Estimates for ideal, clean interfaces

{"formula": "CuAu(101) on a BaO-terminated BaSnO3(001) substrate", "xc": "ML-estimated r²SCAN+rVV10", "remark": "this method failed a lab check: a work of adhesion's change between two substrates", "ideal work of separation [J/m²]": 0.7}
{"formula": "PdCoO2(01-12) grown on TbMg(100)", "xc": "ML-estimated r²SCAN+rVV10", "ideal work of separation [J/m²]": 3.97}
{"formula": "C2/c ZrMo2O8(001) on Cmce BaB2Se6(001)", "xc": "ML-estimated r²SCAN+rVV10", "ideal work of separation [J/m²]": 0.4}
{"formula": "P63/mcm Ta5N6(0001) on Im-3m K(110)", "xc": "ML-estimated r²SCAN+rVV10", "ideal work of separation [J/m²]": 1.03}
{"formula": "Ca3WO6(001) grown on NaErS2(10-14)", "xc": "ML-estimated r²SCAN+rVV10", "ideal work of separation [J/m²]": 1.36}
{"formula": "Pa(101) grown on Co2MnSi(111)", "xc": "ML-estimated r²SCAN+rVV10", "ideal work of separation [J/m²]": 4.89}
{"formula": "In2Ge2O7(110) grown on Si2CN4(100)", "xc": "ML-estimated r²SCAN+rVV10", "ideal work of separation [J/m²]": 1.94}
{"formula": "Ba2Nb5O9(001) grown on TmOI(001)", "xc": "ML-estimated r²SCAN+rVV10", "remark": "this method failed a lab check: work of separation", "ideal work of separation [J/m²]": 0.79}
{"formula": "P213 CoSi(100) on Pn-3m Cu2O(110)", "xc": "ML-estimated r²SCAN+rVV10", "remark": "this method failed a lab check: work of separation", "ideal work of separation [J/m²]": 2.1}
{"formula": "I4/mmm ZrH2(101) on Pnma TiSi(001)", "xc": "ML-estimated r²SCAN+rVV10", "ideal work of separation [J/m²]": 2.07}
{"formula": "TiB(101) grown on IrO2(110)", "xc": "ML-estimated r²SCAN+rVV10", "ideal work of separation [J/m²]": 5.61}
{"formula": "CoSi2(111) grown on TmMg(110)", "xc": "ML-estimated r²SCAN+rVV10", "ideal work of separation [J/m²]": 3.27}